Estimates for ideal, clean interfaces

1. trigonal Co₂AlSi₂(01-11)/orthorhombic AgCuS(010) junction: surrogate r2SCAN+rVV10 (remark: this method failed a lab check: work of separation) work of separation W_sep 1.79 J/m²